compound  functional  electron barrier [eV]
Rh(001) in contact with diamond-structured C(111)  ML-r2SCAN+rVV10 with HSE06 band edges  4.04